crystal & functional & remark & E-modulus [GPa] \\
\hline
a-In–Sn–Al–O (31.1 at.% In, 5.4 at.% Sn, 2.3 at.% Al and 61.1 at.% O) & ML-r²SCAN+rVV10 & a learned potential made the glass & 112 \\
a-SiNO (atomic ratio Si:N:O = 73:19:8, ρ = 2.374 g/cm³) & ML-r²SCAN+rVV10 & a learned potential made the glass & 125 \\